1. Zr-ended SrZrO3(010) with a Cr(110) overlayer: ML-r²SCAN+rVV10 with HSE06 band edges electron injection barrier 1.39 eV
2. TeO2(101) with a Tl(0001) overlayer: ML-r²SCAN+rVV10 with HSE06 band edges electron injection barrier 1.29 eV
3. α-cristobalite-type SiO2(001) with a Ru(0001) overlayer: ML-r²SCAN+rVV10 with HSE06 band edges electron injection barrier 3.56 eV
4. Sr-ended SrHfO3(101) with a Pd(111) overlayer: ML-r²SCAN+rVV10 with HSE06 band edges electron injection barrier 3.27 eV